Estimates, from a fitted model

# ML-estimated formation enthalpy [eV/atom]; ML-estimated shear modulus [GPa]; ML-estimated tensile modulus [GPa]
Ga3Al: -0.05 30.1 79
CeV4H3O13: -2.33 23.5 63
Cu4Ga6SO16: -1.72 52 140
NbSr3: 0.15 7.6 19
Sb5In: -0.03 18.2 50
Er4Cl2O5: -3.67 41.0 110
PtBr4: -0.36 8.5 22
TiAu3: -0.33 49.1 140
Li2ReBr6: -1.04 8.6 22
Zr3P2: -1.38 70 190
In0.2Y4.8Ru2: -0.34 28.0 76
Tm2N3: -1.54 94 230
Rb3AuS2: -1.08 7.1 19
Ag4AlF7: -2.03 17.7 47
ClNi5: -0.21 56 150
R-3m YbHO: -2.17 44.3 110